Surrogate-model predictions (not first-principles results).

ML-DFT-r2SCAN gives BaPt$_2$AlSn (space group No. 11) a predicted band gap of 0.00 eV.

ML-DFT-r2SCAN predicts that TaNb$_3$Cd$_4$Pd$_{24}$ (space group No. 123) has a predicted band gap of 0.00 eV.